# Properties predicted by machine learning

Crystal & Space group & Case & Functional & Remark & Result \\
\hline
1L SnO on a Ti₂CCl₂ electrode & - & - & ML-r²SCAN+rVV10 with HSE06 band edges & this method failed a lab check & electron barrier 2.63 eV \\
SrGa2O4 & Pna21 & (110) surface & ML-r²SCAN & - & ionization energy 5.57 eV \\
In2 Mg3 S6 (101̄0) surface & P3̄m1 & - & ML-r²SCAN & - & surface energy 0.49 J/m2 \\
Sr₃Ti₂O₇(001) with a TaC(100) overlayer & - & - & ML-r²SCAN+rVV10 & this method failed a lab check & work of separation 0.95 J/m² \\
SiMnSc2O6 & P21/c & - & ML-r²SCAN+U and HSE06 & - & static permittivity 19.1 \\
amorphous SiO2/HfO2 with an oxide layer of 75% Ac and 25% W & - & - & ML-r²SCAN & a learned potential made the glass; this method failed a lab check; the HfO2 is largely crystalline & threshold shift -0.513 V \\
crystalline Ta₃HfC₄ in contact with HfSiO₄ & - & - & ML-r²SCAN & a learned potential made the glass & unrelaxed work of separation 1.30 J/m² \\
La1 Rh1 S3 & Pnma & T/K = 300 & ML-r²SCAN & - & isotopically pure lattice thermal conductivity 5.4 W/(m K) \\
Ac2 Au5 F21 & P2/c & - & ML-HSE06 & - & estimated band gap 4.26 eV \\
Cr(110) on a BaWO₄(001) substrate & - & - & ML-r²SCAN+rVV10 with HSE06 band edges & - & electron barrier 1.50 eV \\
amorphous Si57K27B16 oxide & - & - & ML-r²SCAN+rVV10 & a learned potential made the glass & formation energy -2.78 eV/atom \\
B2 Fr1 Ni1 O5 Tl1 & P1̄ & - & ML-r²SCAN & - & energy of formation -1.97 eV/atom \\